Learned estimates of DFT results for possibly hypothetical materials (not first-principles results):

With an ML model of the study of adsorption in HSE06+D4 (starting from r2SCAN's structures), we obtain for the (0001) surface of Y4MnN5 [P3m1] an adsorption energy of F by HSE06+D4 of -1.58 eV.
With an ML model of the study of adsorption in HSE06+D4 (starting from r2SCAN's structures), we obtain for a (10-1)-oriented Hf5N6Sc surface [C2/m, #12] an adsorption energy of H by HSE06+D4 of -0.73 eV.
Calculations on a (110)-oriented Fe11O17 surface [C2/c, #15] with ML-RPBE yield an adsorption energy of H by RPBE of -1.18 eV.
Calculations on a (211)-oriented Co6CrNi surface [Pm-3m, #221] with ML-r2SCAN yield an adsorption energy of CH3 by r2SCAN of 0.13 eV.